Surrogate-model predictions (not simulated directly)

Q: What does ML-r2SCAN+rVV10 give for Pd(001) on GeO2(110) (rutile structure)?
A: The interfacial distance is 1.76 Å.

Task: estimate the ML-r2SCAN+rVV10 result for Bi(0001) on NaCl(001) (rock salt structure).
Answer: interfacial distance 3.55 Å

Q: What does ML-r2SCAN+rVV10 give for Ir(001) on OsB2(110) (ruthenium diboride structure)?
A: The interfacial distance is 1.75 Å.

Q: What does ML-r2SCAN+rVV10 give for AgMg (110) deposited on rock salt-type HfN (110)?
A: The interfacial distance is 2.31 Å.

Q: What does ML-r2SCAN+rVV10 give for Rh (111) deposited on orthorhombic perovskite-type CaTiO₃ (001)?
A: The interfacial distance is 1.88 Å.

Q: What does ML-r2SCAN+rVV10 give for Ni (001) deposited on Ta-terminated ε-Fe2N-type Ta₂N (10−11)?
A: The interfacial distance is 1.39 Å.

Q: What does ML-r2SCAN+rVV10 give for Y(0001) on Nb2O5(111) (B-type pentoxide structure)?
A: The interfacial distance is 0.91 Å.

Q: What does ML-r2SCAN+rVV10 give for Li (110) deposited on molybdenum disilicide-type WSi₂ (110)?
A: The interfacial distance is 2.17 Å.